- ClH in I41/amd, no. 141, vacancy on the chlorine sublattice: ML-HSE06 hybrid DFT (remark: further charges may be stable) transition level above valence band (0/-1) 5.13 eV
- GaInO3 in P1, no. 1, nitrogen on the oxygen site: ML-r2SCAN with HSE06 band edges (remark: further charges may be stable) transition level above valence band (0/-1) 2.05 eV
- DyI3O9 in P21/c, no. 14, magnesium on the dysprosium site: ML-HSE06 hybrid DFT (remark: further charges may be stable; 4f levels left out) transition level above valence band (0/-1) 0.77 eV
- N in Fd-3m, no. 227, copper interstitial: ML-DD-RSH-CAM (remark: further charges may be stable) transition level above valence band (0/-1) 7.66 eV
- In2MgS2Se2 in P1, no. 1, vacancy on the magnesium sublattice: ML-DD-RSH-CAM (remark: further charges may be stable) transition level above valence band (0/-1) 1.51 eV
- Cu2S2SiTe2Zn in C2, no. 5, aluminum on the silicon site: ML-r2SCAN with HSE06 band edges (remark: further charges may be stable) transition level above valence band (0/-1) 0.05 eV
- ordered Hf0.75Zr0.25O2 in P-1, no. 2, niobium on the hafnium site: ML-HSE06 hybrid DFT (remark: further charges may be stable) transition level above valence band (0/-1) 4.26 eV
- ordered W0.5Mo0.5S2 in P-3m1, no. 164, niobium on the tungsten site: ML-r2SCAN+rVV10 with HSE06 band edges (remark: further charges may be stable) transition level above valence band (0/-1) 0.09 eV
- Sb2Te2S in R-3m, Br on S's site: ML-HSE06 hybrid DFT (remark: further charges may be stable) transition level above valence band (0/-1) 0.61 eV
- CuGaMg2Se4 in I-42m, no. 121, nitrogen on the selenium site: ML-HSE06 hybrid DFT (remark: further charges may be stable) transition level above valence band (0/-1) 0.59 eV
- As2SSe2 in C2/m, no. 12, cobalt on the arsenic site: ML-r2SCAN+rVV10 with HSE06 band edges (remark: further charges may be stable) transition level above valence band (0/-1) 0.43 eV
- C8H4F3N in P21/c, O on F's site: ML-HSE06 hybrid DFT (remark: further charges may be stable) transition level above valence band (0/-1) 1.91 eV
- ordered Rb0.5Li1.5S in C2/m, no. 12, vacancy on the sulfur sublattice: ML-r2SCAN with HSE06 band edges (remark: further charges may be stable) transition level above valence band (0/-1) 4.24 eV
- Cu2KS4V in Ama2, no. 40, vacancy on the copper sublattice: ML-DD-RSH-CAM (remark: further charges may be stable) transition level above valence band (0/-1) 0.50 eV
- La3BiSe6 in Cmc21, La vacancy: ML-r2SCAN with HSE06 band edges (remark: further charges may be stable) transition level above valence band (0/-1) 0.57 eV
- Al2Ge6H2Hg4Na2O21 in Cmcm, no. 63, native germanium interstitial: ML-HSE06 hybrid DFT (remark: further charges may be stable) transition level above valence band (0/-1) 3.16 eV